Approximate values: calculated results with some random noise added.

With the approximate r²SCAN with HSE06 band edges functional, the n-type barrier height for Si(111) with a Ti3Ga overlayer (remark: this method failed its lab check) works out to about 0.35 eV.
The value we adopt for the approximate DFT-r2SCAN migration energy along [0 1 0] of vacancy-mediated vanadium diffusion on the Ni sublattice in orthorhombic NiSi (No. 62) (remark: The search reached its limit of time before it had tried every likely hop, so a lower path is likelier than usual) is about 2.27 eV.
If you need the migration energy along [0 1 0] for Li diffusing interstitially in θ-Al2O3 (No. 12, q = +1), approximate DFT-r2SCAN gives about 0.72 eV.
What does approximate DFT-r2SCAN give for the segregation energy from bulk Ge of B in place of Ge or Si at the interface of Ge on Si(110) (0.8×10¹⁴ per cm²)? 0.06 eV.
In this work, the ideal work of separation for CrB4(100) on OsAl2(001) (remark: this method failed a lab check: work of separation) at the approximate r²SCAN+rVV10 level is 4.1 J/m².
In this work, the ideal work of separation for InGaSb2(100) [zincblende (110)] on Cu2HgGeS4(110) at the approximate r²SCAN+rVV10 level is 1.5 J/m².
In the approximate DFT-HSE06 description of the H–C complex (H_i–C_S) in 2H-MoS2 (No. 194), the Eb for neutral pair from neutral constituents (positive = bound) is 2.47 eV.
The value we adopt for the approximate DFT-r2SCAN segregation energy at the most favorable site of the Mn impurity in Ti at T = 400 K is -0.52 eV.
